| Compound | Symmetry | Method | T_vis of a 10 nm film [%] |
|---|---|---|---|
| Y-Mg-Ni-In compound YMgNiIn | F-43m | ML-r²SCAN | 34 |
| titanium gold carbide Ti4Au4C3 | P-6m2 | ML-r2SCAN+rVV10 | 26 |
| calcium copper zinc germanide CaCuZnGe2 | I-4m2 | ML-r²SCAN | 29 |
| aluminum sulfide Al5S2 | I4/mmm | ML-r²SCAN | 17 |
| Mg3Ti2Ag6B2Pd16 | P-6m2 | ML-r²SCAN | 21 |
| K-Ag-Ga compound K3Ag2Ga9 | C2221 | ML-r²SCAN | 15 |
| Cu-Au-Hg compound Cu2Au7Hg2 | C2/m | ML-r²SCAN | 38 |
| CaMg7Mn3Sb6Zr18 | Pmmm | ML-r²SCAN | 25 |
| Ac2NPo | P4/nmm | ML-r²SCAN | 77 |
| calcium rhodium silicide CaRh2Si | P63/mmc | ML-r²SCAN | 26 |
| Y-Ag-Ga compound Y2AgGa3 | Fmmm | ML-r²SCAN | 33 |
| manganese vanadium oxide Mn2V6O13 | C2/m | ML-r2SCAN+U | 81 |
| Y2Nb2As3Pt4Rh5 | R3m | ML-r²SCAN | 18 |
| Sr2P3CuSn4 | P-4m2 | ML-r²SCAN | 30 |
| Sm-Mg-Ga compound Sm3Mg2Ga | Cmmm | ML-r²SCAN | 23 |
| yttrium hafnium platinum selenide Y2HfPt2Se | R-3m | ML-r²SCAN | 42 |